compound & theory & remark & barrier height for electrons going from the first layer to the second layer [eV] \\
\hline
AgNbO3/KTaO3 heterojunction (substrate: YScO3(001)) & an ML model of a dielectric-dependent hybrid + spin-orbit coupling & this method failed a lab check & 0.64 \\
β-Al0.25In0.25Ga1.5O3/β-(AlxGa1−x)2O3 (x = 0.375) heterojunction (substrate: β-Al0.25Ga1.75O3(001)) & an ML model of a dielectric-dependent hybrid + spin-orbit coupling & this method failed a lab check & 0.65 \\
BaxPb1−xSnO3 (x = 0.5)/Sr0.5Ca0.5Zr0.5Hf0.5O3 heterojunction (substrate: Ca0.5Pb0.5HfO3(001)) & an ML model of a dielectric-dependent hybrid + spin-orbit coupling & this method failed a lab check & 2.61 \\
CaSnO3/BaxSr1−xGeO3 (x = 0.5) heterojunction (substrate: LaAlO3(001)) & an ML model of a dielectric-dependent hybrid + spin-orbit coupling & this method failed a lab check & -2.65 \\
La0.5Y0.5Al0.5Ga0.5O3/Ba0.5Pb0.5Zr0.75Ge0.25O3 heterojunction (substrate: SrTiO3(001)) & an ML model of a dielectric-dependent hybrid + spin-orbit coupling & this method failed a lab check & -1.83 \\
PbTiO3/SrGeO3 heterojunction (substrate: AgNbO3(001)) & an ML model of a dielectric-dependent hybrid + spin-orbit coupling & this method failed a lab check & -1.38 \\
KxNa1−xTaO3 (x = 0.5)/BaSnO3 heterojunction (substrate: PbSnO3(001)) & an ML model of a dielectric-dependent hybrid + spin-orbit coupling & this method failed a lab check & -0.77 \\
KxNa1−xSbO3 (x = 0.5)/AgTaO3 heterojunction (substrate: PrScO3(001)) & an ML model of a dielectric-dependent hybrid + spin-orbit coupling & this method failed a lab check & 2.21 \\
Ba0.5Pb0.5Hf0.75Sn0.25O3/SrxPb1−xTiO3 (x = 0.5) heterojunction (substrate: SrTiO3(001)) & an ML model of a dielectric-dependent hybrid + spin-orbit coupling & this method failed a lab check & -1.00 \\
CaSnO3/PbZrxTi1−xO3 (x = 0.5) heterojunction (substrate: Ca0.5Pb0.5HfO3(001)) & an ML model of a dielectric-dependent hybrid + spin-orbit coupling & this method failed a lab check & 0.15 \\
β-(AlxGa1−x)2O3 (x = 0.25)/β-AlInxGa1−xO3 (x = 0.5) heterojunction (substrate: β-Ga2O3(−201)) & an ML model of a dielectric-dependent hybrid + spin-orbit coupling & this method failed a lab check & -0.04 \\
Ba0.5Ca0.5Zr0.25Sn0.75O3/LaAlxSc1−xO3 (x = 0.25) heterojunction (substrate: Ca0.5Pb0.5SnO3(001)) & an ML model of a dielectric-dependent hybrid + spin-orbit coupling & this method failed a lab check & 1.74 \\
PbHfO3/BaSnO3 heterojunction (substrate: BaSn0.25Ge0.75O3(001)) & an ML model of a dielectric-dependent hybrid + spin-orbit coupling & this method failed a lab check & -1.02 \\
PbHfO3/PbTiO3 heterojunction (substrate: KNbO3(001)) & an ML model of a dielectric-dependent hybrid + spin-orbit coupling & this method failed a lab check & -0.35 \\
SrSnO3/K0.5Na0.5SbO3 on PbSnO3(001) & an ML model of a dielectric-dependent hybrid + spin-orbit coupling & this method failed a lab check & -2.19 \\
BaZrxTi1−xO3 (x = 0.75)/LaInO3 heterojunction (substrate: KTa0.25Nb0.75O3(001)) & an ML model of a dielectric-dependent hybrid + spin-orbit coupling & this method failed a lab check & 0.91 \\
K0.5Na0.5Ta0.75Sb0.25O3/CaSnO3 on PbTiO3(001) & an ML model of a dielectric-dependent hybrid + spin-orbit coupling & this method failed a lab check & 0.34 \\
BiGaO3/KTaO3 heterojunction (substrate: Sr0.5Pb0.5Zr0.25Sn0.75O3(001)) & an ML model of a dielectric-dependent hybrid + spin-orbit coupling & this method failed a lab check & 0.01 \\
PbTixGe1−xO3 (x = 0.25)/LaAlxY1−xO3 (x = 0.75) heterojunction (substrate: YGaO3(001)) & an ML model of a dielectric-dependent hybrid + spin-orbit coupling & this method failed a lab check & 2.64 \\
KxAg1−xSbO3 (x = 0.5)/Ba0.5Sr0.5Hf0.75Ti0.25O3 heterojunction (substrate: Ba0.5Sr0.5HfO3(001)) & an ML model of a dielectric-dependent hybrid + spin-orbit coupling & this method failed a lab check & 2.87 \\
SrZrO3/NaTaO3 heterojunction (substrate: AgNbO3(001)) & an ML model of a dielectric-dependent hybrid + spin-orbit coupling & this method failed a lab check & -1.44 \\
β-Al0.75In0.5Ga0.75O3/β-(AlxGa1−x)2O3 (x = 0.375) heterojunction (substrate: β-Al1.25Ga0.75O3(010)) & an ML model of a dielectric-dependent hybrid + spin-orbit coupling & this method failed a lab check & 1.01 \\
β-AlGaO3/β-Al0.5In0.25Ga1.25O3 on β-Al0.75In0.5Ga0.75O3(010) & an ML model of a dielectric-dependent hybrid + spin-orbit coupling & this method failed a lab check & -0.78 \\
AgNbO3/LaxBi1−xInO3 (x = 0.5) heterojunction (substrate: LSAT(001)) & an ML model of a dielectric-dependent hybrid + spin-orbit coupling & this method failed a lab check & 1.80 \\
AgNbO3/BiScO3 heterojunction (substrate: SrSnO3(001)) & an ML model of a dielectric-dependent hybrid + spin-orbit coupling & this method failed a lab check & 1.17 \\
LaxBi1−xScO3 (x = 0.5)/KTaO3 heterojunction (substrate: LaGa0.25In0.75O3(001)) & an ML model of a dielectric-dependent hybrid + spin-orbit coupling & this method failed a lab check & -0.95 \\
NaTaxSb1−xO3 (x = 0.25)/AgNbO3 heterojunction (substrate: BaSnO3(001)) & an ML model of a dielectric-dependent hybrid + spin-orbit coupling & this method failed a lab check & 0.02 \\
β-Al1.25In0.25Ga0.5O3/β-Al1.25Ga0.75O3 on β-In0.25Ga1.75O3(010) & an ML model of a dielectric-dependent hybrid + spin-orbit coupling & this method failed a lab check & 0.48 \\
β-AlxIn1−xGaO3 (x = 0.75)/β-(AlxGa1−x)2O3 (x = 0.375) heterojunction (substrate: β-Al0.75Ga1.25O3(−201)) & an ML model of a dielectric-dependent hybrid + spin-orbit coupling & this method failed a lab check & 0.11 \\
β-(AlxGa1−x)2O3 (x = 0.375)/β-(AlxGa1−x)2O3 (x = 0.75) heterojunction (substrate: β-Ga2O3(001)) & an ML model of a dielectric-dependent hybrid + spin-orbit coupling & this method failed a lab check & 0.64 \\
AgTaO3/NaNb0.75Sb0.25O3 on NdScO3(001) & an ML model of a dielectric-dependent hybrid + spin-orbit coupling & this method failed a lab check & -0.47 \\
β-Ga2O3/β-AlIn0.25Ga0.75O3 on β-Al0.75In0.25GaO3(−201) & an ML model of a dielectric-dependent hybrid + spin-orbit coupling & this method failed a lab check & 0.65 \\